Learned estimates of DFT results for real and hypothetical materials (not first-principles results):

ML-RPBE predicts that a (100) slab of HfMnB4 (space group Cmmm) has a RPBE ΔE_ads(*N) of -1.39 eV.

ML-HSE06 predicts that ZrPN3 (space group P2_1) has an E_f of -1.10 eV/atom.

an ML model of the bands' velocities (r2SCAN, with PBEsol's spin-orbit correction) predicts that LiPtBi2 (space group P-3m1) has a ħω_p (r²SCAN) of 5.23 eV.

ML-r2SCAN gives Ba2Pd4Zr3In (space group P-4m2) a bare plasma frequency ωpl of 2.64 eV.